Estimates, from a fitted model

For each compound: ML-estimated atomic volume [Å³]; ML-estimated formation enthalpy [eV per atom]; ML-estimated thermal conductivity κ [W/m·K]; ML-estimated volume modulus [GPa]; ML-estimated melting temperature [K]
Nd3Ga2 is 27.5 -0.57 2.32 53 1297
H8AuC6I4Cl is 17.66 -0.02 1.63 10.0 475
H8C2SN4O4 is 9.42 -0.46 1.29 14.6 354
Ba2Ga2Se5 is 28.9 -1.52 0.75 37.7 1299
Cr3Co2H5C5Cl2O12 is 12.96 -1.24 2.56 43.0 952
Tb2CuSe2S2O14 is 13.36 -1.98 2.17 53 1102
Sr2P3HO9 is 13.11 -2.78 1.50 62 1272
CsMn(MoO4)2 [P-3m1] is 18.89 -2.08 1.83 24.2 1197
Br3CaRb is 35.0 -2.29 0.85 17.7 970
KCoSi2 is 20.9 -0.21 9.8 47.2 1140
Ba7Ga2B3AlO16 is 15.21 -3.01 1.59 84 1664
CaHf0.4C0.6O3 is 12.26 -2.99 2.30 103 1917
LaCuTe2 is 27.3 -1.17 1.12 53 1530
K3CrO3 is 18.79 -1.87 1.66 39.3 1207
NaLi2CSCl3O4 is 17.54 -1.65 1.18 17.9 598
H6Cs6SBrNO3 is 23.0 -1.22 0.54 15.6 663
KCl2NO4F2 is 16.61 -0.69 0.81 13.0 315
Ta3Nb6VO25 is 14.85 -2.84 1.96 124 1724
FeAgSe0.4S1.6 is 21.1 -0.38 2.47 55 1085
YMn3Ga4O12 is 10.05 -2.41 3.64 226 1787
CdGe6H16N2Cl4 is 14.61 -0.30 1.06 13.3 393
V3PC is 11.44 -0.75 20.2 218 2253
CuCr1.29Ti0.71S4 is 17.24 -0.99 1.39 89 1386
LiAsS2O4 is 15.39 -1.40 2.34 21.7 618